{"compound": "hexagonal Fe₃MoSc₂", "space_group": "P6₃/mmc", "method": "ML-r2SCAN meta-GGA", "plasma frequency [eV]": 2.45}
{"compound": "triclinic AuSnAg₆AlLi", "space_group": "P1", "method": "ML-r2SCAN meta-GGA", "plasma frequency [eV]": 5.49}
{"compound": "CoRh2Te4", "space_group": "Fd-3m", "method": "ML-r2SCAN meta-GGA", "plasma frequency [eV]": 1.19}
{"compound": "cubic ZnCo₂Ta", "space_group": "Fm-3m", "method": "ML-r2SCAN meta-GGA", "plasma frequency [eV]": 3.88}
{"compound": "cubic CrLi₇N₄", "space_group": "P-43m", "method": "ML-r2SCAN meta-GGA", "plasma frequency [eV]": 1.23}
{"compound": "tetragonal SnRh₁₅Y₄", "space_group": "P4/mmm", "method": "ML-r2SCAN meta-GGA", "plasma frequency [eV]": 4.02}
{"compound": "tetragonal AlMn₃Ti₄", "space_group": "P4/mmm", "method": "ML-r2SCAN meta-GGA", "plasma frequency [eV]": 3.19}
{"compound": "hexagonal Zr₃Ta₅N", "space_group": "P6₃/mcm", "method": "ML-r2SCAN, from the Fermi surface", "mean plasma frequency [eV]": 3.15}
{"compound": "hexagonal Zn₇Pd₂Ni₁₂", "space_group": "P-6", "method": "ML-r2SCAN meta-GGA", "plasma frequency [eV]": 3.76}
{"compound": "hexagonal Ga₃Cu₂La", "space_group": "P6/mmm", "method": "ML-r2SCAN meta-GGA", "plasma frequency [eV]": 5.29}
{"compound": "orthorhombic Ga₃ScY₃Ca₂", "space_group": "Cmc2₁", "method": "ML-r2SCAN meta-GGA", "plasma frequency [eV]": 1.45}
{"compound": "Sc4MgGa3", "space_group": "R-3m", "method": "ML-r2SCAN meta-GGA", "plasma frequency [eV]": 2.79}
{"compound": "monoclinic Cu₃PdSr₃", "space_group": "C2/m", "method": "ML-r2SCAN meta-GGA", "plasma frequency [eV]": 3.06}
{"compound": "La2Si2O", "space_group": "Pmmn", "method": "ML-r2SCAN meta-GGA", "plasma frequency [eV]": 2.42}
{"compound": "RhPdZnSn", "space_group": "I-4m2", "method": "ML-r2SCAN meta-GGA", "plasma frequency [eV]": 6.37}
{"compound": "AlCu7Ni9Ir3", "space_group": "P4/nmm", "method": "ML-r2SCAN meta-GGA", "plasma frequency [eV]": 3.85}